Estimated by a model fitted to DFT

Compound; Functional; Work of separation [J/m²]
CrB(021) covered by Pt(111); surrogate r2SCAN+rVV10; 5.49
F-43m AlP(100) on Fd-3m C(100); surrogate r2SCAN+rVV10; 4.08